According to ML-PBEsol+U, tetragonal Ti₂In₆SnO₁₅ (I4₁, tetragonal) has a static εr of 27. At the ML-r²SCAN level, orthorhombic AgAuF₇ (Pnma, orthorhombic) shows a static εr of 5.6. According to ML-r²SCAN, monoclinic YP₃O₉ (yttrium metaphosphate) (Cc, monoclinic) has a static εr of 5.6. According to ML-r2SCAN+U+rVV10 and HSE06, triclinic Ba₇Ti₁₄AlGe₂O₃₂ (P1̄, triclinic) has a static εr of 18. According to ML-r2SCANh, hexagonal KLiSn₂S₃ (P6₃mc, hexagonal) has a static εr of 15. According to ML-r2SCAN and r2SCAN+rVV10, orthorhombic KBeHCl₂ (Pnma, orthorhombic) has a static εr of 5.2. At the ML-r²SCAN level, tetragonal TiGePt₄O₁₂ (P4₂/mnm, tetragonal) shows a static εr of 16. At the ML-r2SCAN and PBEsol+U level, rhombohedral Mg₂AlSb₃Se₈ (R3̄m, rhombohedral) shows a static εr of 38. According to ML-r2SCANh, orthorhombic Hf₂(CN₂)F₆ (Cmmm, orthorhombic) has a static εr of 7. According to ML-r2SCAN+rVV10, triclinic Ba₉La₂ScP₉ (P1̄, triclinic) has a static εr of 23. At the ML-r2SCAN+U and HSE06 level, CrFeSb2O6 (P3) shows a static εr of 14. At the ML-r2SCAN+U and HSE06 level, orthorhombic Cr₂RuTeO₈ (Cmmm, orthorhombic) shows a static εr of 13. At the ML-r²SCAN level, CuY5S8 (F-43m) shows a static εr of 13. At the ML-r2SCAN and r2SCAN+rVV10 level, triclinic LaAlBr₆ (P1̄, triclinic) shows a static εr of 6.3. At the ML-PBE0 level, tetragonal Na₂CaP₄O₁₂ (P4/nbm, tetragonal) shows a static εr of 7. At the ML-r2SCAN and HSE06 level, orthorhombic Zn₃TiO₅ (Pmma, orthorhombic) shows a static εr of 26. At the ML-r²SCAN level, orthorhombic SrLiSiAgTe₂S₂ (Fmm2, orthorhombic) shows a static εr of 13. At the ML-r²SCAN level, orthorhombic Er₂GeO₄S (Cmce, orthorhombic) shows a static εr of 15. According to ML-r2SCAN+U and HSE06, Ni2AlCrO5 (Ima2) has a static εr of 9. At the ML-r²SCAN level, MgIn3SiN5 (Pmn21) shows a static εr of 11. At the ML-r²SCAN level, triclinic Zn₂Ag₄SbTeAs₂S₆ (P1̄, triclinic) shows a static εr of 13. According to ML-r2SCANh, monoclinic ZnSrW₂O₂N₄ (Pc, monoclinic) has a static εr of 31. At the ML-r2SCAN+U and HSE06 level, triclinic NiV₂Po₂O₁₀ (P1̄, triclinic) shows a static εr of 25. According to ML-r2SCAN and r2SCAN+rVV10, trigonal CaZn₂Sb₂ (P3̄m1, trigonal) has a static εr of 21. According to ML-r2SCAN and HSE06, orthorhombic AgO₂ (Pnnm, orthorhombic) has a static εr of 11. At the ML-r²SCAN level, monoclinic BaSrLa₄Ga₄O₁₄ (P2₁/c, monoclinic) shows a static εr of 21. At the ML-r²SCAN level, orthorhombic Ca₂ThH₈ (Immm, orthorhombic) shows a static εr of 14. According to ML-r2SCAN and r2SCAN+rVV10, monoclinic Na₂PbPuTe₄ (P2/m, monoclinic) has a static εr of 23. At the ML-r2SCAN+U, with HSE06's ε∞ level, triclinic P₂Si₂O₇ (P1̄, triclinic) shows a static εr of 4.5. According to ML-HSE, tetragonal GdLuGaCoO₆ (I4₁/a, tetragonal) has a static εr of 17. According to ML-r2SCANh, monoclinic Sr₃CoRuO₆ (P2/m, monoclinic) has a static εr of 14. At the ML-r2SCAN and r2SCAN+rVV10 level, monoclinic K₂CaZrTe₄ (P2/m, monoclinic) shows a static εr of 22.